These calculated values have been blurred a little, so none is exact

At the approximate HSE06 level, Sc on Hf's site next to Sr on Hf's site in monoclinic HfO2 shows a reaction energy gain for Sc_Hf(-1) + Sr_Hf(-2) → Sc_Hf–Sr_Hf(-3) of -0.24 eV.
According to approximate HSE06, substitutional In on the Ga site immediately neighbouring interstitial H in alpha-GaN has a binding energy (positive if they attract) (Fermi level at mid-gap) of 0.16 eV.